# Output of a DFT surrogate for materials that may not exist (not first-principles results)

At the ML-DFT-r2SCAN level, NaPF6 (Pmn21) shows a hole mass of 18 m_e.
At the ML-HSE06 + spin-orbit coupling level, the junction between In0.5Ga0.5As0.3125Sb0.6875 and AlSb on GaSb(001) (remark: this method failed a lab check) shows an electron barrier from the first layer into the second of 0.9 eV.
At the ML-r²SCAN and r²SCAN+rVV10 level, AgSnSbSe3 (I4/m) shows an electronic permittivity of 20.
According to ML-r²SCAN+U, PrPa3In2O12 (Cm) (at 300 K) has an isotopically pure lattice thermal conductivity of 4 W/(m K).